Machine-learning estimates for real and hypothetical materials (not simulated directly):

According to ML-DFT (r2SCAN), non-crystalline (HfO$_2$)$_{0.718}$(Ta$_2$O$_5$)$_{0.176}$(SiO$_2$)$_{0.106}$ (remark: a learned potential made the glass) has a static dielectric constant of 17.
According to ML-DFT (r2SCAN), amorphous Al55Ti32La13 oxide (remark: a learned potential made the glass) has a static dielectric constant of 16.
According to ML-DFT (r2SCAN), non-crystalline (SnO$_2$)$_{0.588}$(GeO$_2$)$_{0.381}$(Y$_2$O$_3$)$_{0.031}$ (remark: a learned potential made the glass) has a static dielectric constant of 12.
At the ML-DFT (r2SCAN) level, amorphous Sr50Ge50 oxide (remark: a learned potential made the glass) shows a static dielectric constant of 11.
According to ML-DFT (r2SCAN), amorphous Si45Al38B17 oxynitride with 21% N (remark: a learned potential made the glass) has a static dielectric constant of 6.1.
At the ML-DFT (r2SCAN) level, amorphous W43Y39Si18 oxynitride with 24% N (remark: a learned potential made the glass) shows a static dielectric constant of 15.
At the ML-DFT (r2SCAN) level, non-crystalline SnO$_2$–WO$_3$–GeO$_2$–Ga$_2$O$_3$ (84.1 mol% SnO$_2$, 7.2 mol% WO$_3$, 6.2 mol% GeO$_2$, 2.6 mol% Ga$_2$O$_3$) (remark: a learned potential made the glass) shows a static dielectric constant of 14.
According to ML-DFT (r2SCAN), amorphous Co66Hf28La6 oxide (remark: a learned potential made the glass) has a static dielectric constant of 17.
According to ML-DFT (r2SCAN), non-crystalline (BaO)$_{0.651}$(P$_2$O$_5$)$_{0.122}$(ZnO)$_{0.186}$(La$_2$O$_3$)$_{0.041}$ (remark: a learned potential made the glass) has a static dielectric constant of 14.
At the ML-DFT (r2SCAN) level, amorphous Ge24Se51Te25 (remark: a learned potential made the glass) shows a static dielectric constant of 12.
According to ML-DFT (r2SCAN), non-crystalline La$_6$Se$_{90}$S$_4$ (at.%) (remark: a learned potential made the glass) has a static dielectric constant of 10.
According to ML-DFT (r2SCAN), non-crystalline In$_8$Si$_{32}$Te$_{29}$Se$_{31}$ (at.%) (remark: a learned potential made the glass) has a static dielectric constant of 10.